| Formula | Symmetry | Case | Functional | Result |
|---|---|---|---|---|
| K4MgMo3O12 | P-1 | Mo and Mg on each other's sites, charge: 0 | ML-DFT (r2SCAN) | formation energy of a close antisite pair 3.81 eV |
| C14H17NO2 | P21 | - | ML-r2SCAN+rVV10 | E_form -0.17 eV/atom |
| Ag2Hf8C7O2 | Cmc2_1 | - | ML-r2SCAN+rVV10 | estimated band gap E_g 0.00 eV |
| TiRh5Sn4 | P4/mmm | - | ML-DFT (r2SCAN) | bare plasma frequency ω_pl 4.13 eV |